Machine-learning estimates, not calculations

ML-estimated HSE06 run on zircon, ZrSiO4, single Al atom replacing Si immediately neighbouring Be substituting for Zr (remark: shallow levels aren't counted) finished: -1/-2 level, VBM-referenced = 1.75 eV
surrogate HSE06 run on 4H-SiC, nearest-neighbor pair of interstitial O and substitutional In on the C sublattice finished: binding energy (positive if they attract) (In_C(+2) + O_i(+1) → In_C–O_i(+3)) = 1.02 eV
estimated HSE06 run on HfO2, Ru(i) [+2], monoclinic finished: migration barrier = 3.69 eV
estimated r2SCAN run on AlN (P63mc), Br migration by the interstitial mechanism, wurtzite, charge +3 finished: kinetic barrier to long-range diffusion = 2.01 eV
estimated r2SCAN run on BeO, I interstitial in the -1 charge state, wurtzite finished: hopping barrier for long-range diffusion = 1.78 eV
surrogate HSE06 run on h-BN (P63/mmc), nearest-neighbor pair of a Na atom at an interstitial site and a S atom occupying a N site finished: binding energy of the complex formed via S_N(+1) + Na_i(+1) → S_N–Na_i(+2) = -1.17 eV
surrogate HSE06 run on alpha-Al2O3 (R-3c), V_O-Cu_i pair finished: binding energy associated with v_O(0) + Cu_i(+1) → v_O–Cu_i(+1) = 1.93 eV
ML-predicted HSE06 run on α-GaN, Na on Ga's site next to interstitial N finished: energy gain upon Na_Ga(0) + N_i(+2) → Na_Ga–N_i(+2) = 2.95 eV
ML-estimated r2SCAN run on TiSi2 (Fddd), Cd hopping via vacancies, C54, on Ti's site, paired with a vacancy of Ti finished: migration barrier = 3.91 eV
ML-predicted HSE06 run on β-Ga2O3, extra Li atom between lattice sites as a nearest neighbour of the C-on-Ga substitution (remark: shallow levels aren't counted) finished: ε(+2/0) referenced to the valence band edge = 3.91 eV
ML-predicted r2SCAN run on GaAs (F-43m), Y(i) with charge +3, zinc-blende finished: energy barrier for diffusion (excluding formation) = 1.59 eV
surrogate r2SCAN run on CaF2, K(i)(+1), fluorite-type finished: long-range migration barrier = 2.03 eV
ML-HSE06 run on germanium, nearest-neighbor pair of interstitial beryllium and oxygen in place of one germanium atom finished: binding energy (positive if they attract) (O_Ge(0) + Be_i(+2) → O_Ge–Be_i(+2)) = 1.73 eV
surrogate DFT-HSE06 run on c-indium oxide, defect pair of a vanadium interstitial defect and Ca replacing In finished: binding energy (positive if they attract) (Ca_In(-1) + vanadium_i(+2) → Ca_In–vanadium_i(+1)) = 1.19 eV
ML-predicted HSE06 run on α-quartz SiO2, Na_Si-P_O pair finished: neutral complex dissociation energy = 7.21 eV
ML-HSE06 run on SiGe, ordered as zinc blende (the real alloy is random), Ru occupying one Ge site paired with the Bi-on-Ge substitution at nearest-neighbour distance finished: binding energy at E_F = mid-gap = 0.07 eV
ML-predicted HSE06 run on bulk 2H-WSe2, Sn on W's site next to interstitial O finished: defect-pair binding energy for Sn_W(-2) + O_i(0) → Sn_W–O_i(-2) = 0.04 eV
ML-predicted HSE06 run on α-quartz GeO2 (P3121), Cl_O-Li_i pair finished: binding energy with pair and constituents neutral = 2.16 eV
estimated HSE06 run on 2H-WS2, nearest-neighbour configuration of the Hf_W substitutional defect and Ga at a site normally held by S finished: equilibrium binding energy at the conduction band's bottom = -0.95 eV
ML-HSE06 run on cubic GaSb, F on Sb's site next to interstitial Mn (remark: shallow levels aren't counted) finished: (+1/0) level measured from the valence band maximum = 0.25 eV
surrogate HSE06 run on MgO (Fm-3m), nearest-neighbour configuration of one Sn atom in place of a host Mg atom and P at a site normally held by Mg finished: binding energy for all-neutral constituents = 1.47 eV
ML-r2SCAN run on hafnon, HfSiO4, +1 state of diffusing Pd interstitials finished: diffusion barrier = 0.39 eV
ML-r2SCAN run on ZrO2 (P42/nmc), migration of interstitial Ag, tetragonal, charge +1 finished: kinetic barrier to long-range diffusion = 1.55 eV
ML-predicted HSE06 run on HfZrO4 (Pc), N_O substitutional defect with the Y-on-Zr substitution as its nearest neighbour, an ordered alloy finished: pair binding energy (N_O(-1) + Y_Zr(-1) → N_O–Y_Zr(-2)) = -0.38 eV